According to ML-DD-r²SCANH with spin-orbit coupling, ScNbO4 (space group Pc) has a DD-r²SCANH direct–fundamental gap difference E_g,dir − E_g of 0.050 eV.

At the ML-r²SCAN shifted to the HSE06 gap level, CaSm2Tm6FeS14 (space group P-1) shows a n(589 nm) of 2.47.

At the ML-r²SCAN shifted to the HSE06 gap level, LiPuMo2O8 (space group I-4) shows a refractive index extrapolated to infinite wavelength of 2.20.

According to ML-r2SCAN, PtSn₄ (space group P4/nbm) has a Debye temperature θ_D of 190 K.

At the ML-r²SCAN+U level, Sr8PrCr7F40 (space group P1) (remark: 4f moments left out) shows an energy of the lowest non-ferromagnetic order relative to the ferromagnetic state of -1 meV per magnetic atom.

According to ML-r2SCAN, HfTi₃In₄Pt₃Rh (space group P-62m) has a universal anisotropic index of 0.180.

According to ML-r2SCAN, CoFeGe₂ (space group P4/mmm) has an absolute DOS spin polarization at E_F of 1.4 %.

At the ML-r²SCAN+rVV10 level, N10H18O2 (space group C2) shows a density ρ of 1.37 g cm⁻³.

At the ML-r2SCAN level, Y₃Ir₇Al₂ (space group R-3m) shows an average interband contribution to Im(ε) in the 800–2500 nm range of 57.0.

According to ML-r²SCAN shifted to the HSE06 gap, NbVCo2Ge2 (space group Pm) has a refractive index extrapolated to infinite wavelength of 4.41.

At the ML-r2SCAN level, Sr₆Nd₅Gd₄Sb₅O₃₀ (space group P-1) shows a Poisson's ratio of 0.287.

At the ML-r²SCAN+rVV10 and r²SCAN level, MgInGaS₄ (space group C2/c) shows an electron polaron coupling constant α of 0.80.

At the ML-r2SCAN level, Si4Cr3Ir2 (space group P-3m1) shows a volume of 12.8 A^3/atom.

At the ML-r2SCAN level, Rb2Hg(SeO3)2 (space group R-3m) shows an effective electron mass in the c direction of 1.38 mₑ.

According to ML-r2SCAN, LaMgPd₂Si₂ (space group P-3m1) has an elastic stiffness constant C33 of 153 GPa.

According to ML-r²SCAN+rVV10, AgPoBiTePb5 (space group P-4m2) has a reflectivity for light of wavelength 450 nm of 65.1 %.